Estimates, from a fitted model

Columns: ML-estimated bulk modulus [GPa]; ML-estimated Debye temperature Θ_D [K]; ML-estimated ΔH_f [eV/atom]
hafnium magnesium cobalt fluoride HfMgCoF₉: 59, 377, -3.4
CsF3: 14, 144, -1.5
thallium selenide Tl₄Se₃ (P2₁/m, No. 11): 22, 111, -0.31
intermetallic Eu₂MnAg₃: 45, 168, -0.22
praseodymium strontium aluminum oxide Pr₂SrAl₂O₇: 160, 570, -3.6
intermetallic Sn₃Ti: 80, 255, -0.27
LaGa2Co3: 120, 370, -0.39
intermetallic La₂In₁₇ (P6₃/mmc, No. 194): 48, 166, -0.29